Machine-learning estimates for known or invented materials:

Within ML-r2SCAN, LiGa8AgPb3O16 [Pbam] is found to have an estimated bandgap energy of 2.7 eV.